## rhombohedral In2TeS [R3m, No. 160]
ML-r²SCAN shifted to the HSE06 gap results
birefringence at long wavelengths: 0.125

## tetragonal Mn5Ge4O18 [P-42_1m, No. 113]
ML-r²SCAN shifted to the HSE06 gap results
refractive index at 589 nm: 2.54

## rhombohedral plutonium zinc antimonide (PuZn3Sb3) [R-3, No. 148]
ML-r2SCAN results
magnetic moment: 0.271 μB per atom

## triclinic C2H10Ag2Ge4Br2O12(-111) [P-1, No. 2]
ML-r²SCAN+rVV10 results
filled surface states above valence top: 0.309 eV

## rhombohedral Na2LiSbBr6 [R3, No. 146]
ML-r²SCAN+rVV10 results
hole mass (in the ab plane): 5.9 m_e

## Na2VO3 [C2/m], (101) surface, from the bulk band edges
ML-HSE06 results
electron affinity: 1.61 eV

## rhombohedral Hf4C2Te [R-3m, No. 166]
ML-r2SCAN results
sunlight absorbed by an opaque piece: 49.0 %

## Hf2SnMo [P4/mmm]
ML-r2SCAN results
hydrostatic bulk modulus: 140 GPa

## Ba9Sr4Mg2Bi9 [P4/mmm]
ML-r²SCAN+rVV10 results
resistivity times mean free path: 223 ×10⁻¹⁶ Ω m²

## tetragonal barium lanthanum palladium oxide (BaLa2PdO5) [P4/mbm, No. 127], absolute temperature 300 K
ML-r2SCAN results
median speed (heat carriers): 2.34 km/s

## tetragonal Mo6GeSi [P4/mmm, No. 123]
ML-r2SCAN results
interband ε2 (3 eV): 25.3

## tetragonal Mo2Sb3P2 [P4/mmm, No. 123]
ML-r²SCAN+rVV10 results
lead of parallel spins over the best other order: -2 meV per magnetic atom

## rhombohedral Sr6Ag2GeRu6N3 [R3m, No. 160]
ML-r2SCAN results
lowest plasma frequency: 1.06 eV

## orthorhombic BaNa2Ge2Mo2O12 [Cmcm, No. 63]
ML-HSE06 results
birefringence: 0.110

## tetragonal neodymium nickel arsenide (NdNi2As2) [I4/mmm, No. 139]
ML-r2SCAN results
rms Fermi velocity: 5.96 ×10⁵ m/s

## orthorhombic ThCo2Al10 intermetallic [Cmcm, No. 63]
ML-r2SCAN results
interband ε2 (0.5 eV): 83